Estimates, from a fitted model

Re: ML-estimated Poisson ratio of Ga0.94Al0.06As
It's 0.24.
The ML-estimated Poisson's ratio ν of Cl9LuSr3 is 0.36 at ambient temperature.